Crystal & Method & Remark & Electron barrier from the first layer into the second [eV] \\
\hline
PbZrO$_3$/BiGaO$_3$ interface on Ba$_{0.5}$Pb$_{0.5}$Zr$_{0.5}$Ti$_{0.5}$O$_3$(001) & an ML model of a dielectric-dependent hybrid + spin-orbit coupling & this method failed a lab check & -0.42 \\